These calculated values have been blurred a little, so none is exact

| compound | case | theory | result |
|---|---|---|---|
| sapphire (Al2O3) | Si on Al's site next to interstitial O | approximate HSE06 | fixed-charge binding energy (q = +2) -0.16 eV |
| Hf0.5Zr0.5O2 in hafnia's polar orthorhombic form, with Hf and Zr in alternate (001) planes | single Si atom replacing Hf immediately neighbouring a vacant O site | approximate HSE06 | binding energy of the pair in charge state -1 0.8 eV |
| polar orthorhombic HfO2 | extra H atom between lattice sites directly beside the F_O substitutional defect | approximate HSE06 | energy gain upon F_O(+1) + H_i(-1) → F_O–H_i(0) 0.34 eV |
| 4H-SiC | nearest-neighbour pair of substitutional Ge on the Si site and the Be_Si substitutional defect | approximate HSE06 | binding energy (positive if they attract) (Be_Si(-2) + Ge_Si(0) → Be_Si–Ge_Si(-2)) 0.31 eV |